Machine-learning estimates, not calculations

When La on Mo's site next to Mg on Mo's site in 2H-MoS2 (space group P63/mmc) is calculated with surrogate HSE, the binding energy (positive if they attract) (La_Mo(-1) + Mg_Mo(-1) → La_Mo–Mg_Mo(-2)) is 0.72 eV.

We ran surrogate r²SCAN on diffusion of interstitial zirconium in zinc-blende ZnS (space group F-43m) (doubly positive) and found that its migration barrier is 1.38 eV.

When the tantalum–vacancy pair moving on the carbon sublattice in 3C-SiC (space group F-43m) (singly negative) is calculated with ML-predicted r²SCAN, the migration barrier is 5.05 eV.

We ran estimated HSE on carbon substituting for oxygen neighboring boron substituting for hafnium in monoclinic HfO<sub>2</sub> (space group P2<sub>1</sub>/c) and found that its binding energy (positive if they attract) (B_Hf(-1) + C_O(-2) → B_Hf–C_O(-3)) is 0.61 eV.

When fluorine at an interstitial site neighboring phosphorus substituting for selenium in 2H-WSe<sub>2</sub> (space group P6<sub>3</sub>/mmc) is calculated with ML-predicted HSE (remark: shallow levels aren't counted), the transition level above valence band (0/-1) is 0.18 eV.

We ran ML-estimated HSE on C on As's site next to I on As's site in zinc-blende GaAs (space group F-43m) and found that its binding energy (positive if they attract) (Fermi level at the conduction band's bottom) is 0.46 eV.

When Nb on Ga's site next to Sc on Ga's site in β-Ga2O3 (space group C2/m) is calculated with surrogate HSE (remark: shallow levels aren't counted), the transition level above valence band (+1/0) is 3.58 eV.

When Mo migration by the interstitial mechanism in AlAs (space group F-43m) (zinc-blende, charge +2) is calculated with surrogate r²SCAN, the migration barrier is 1.38 eV.